ML-DFT-r2SCAN predicts that Co89Ti11 glass (remark: a learned potential made the glass) has a formation energy of 0.03 eV/atom.